Surrogate-model predictions for possibly hypothetical materials:

[ML-DFT (r2SCAN)] CdBeSe2 (I-42d): electron effective mass m_e* along the c direction = 0.212 m₀
[ML-DFT (r2SCAN)] Mg3CdNi4F16 (Pm): electron effective mass m_e* along the c direction = 1.32 m₀